Crystal & Functional & Remark & Valence band lineup (Zn0.4375Cd0.5625Se measured from Zn0.75Mg0.25Se) [eV] \\
\hline
Cd0.5625Zn0.4375Se/Mg0.25Zn0.75Se on a (001) Zn0.375Hg0.625Se substrate & ML-HSE06 + spin-orbit coupling & this method failed a lab check & 0.1 \\